Surrogate-model predictions

{"compound": "α-quartz SiO2", "system": "first-neighbour pair formed by substitutional P on the O site and substitutional Hf on the Si site", "method": "estimated HSE06", "binding energy at E_F = the valence band's top [eV]": 3.23}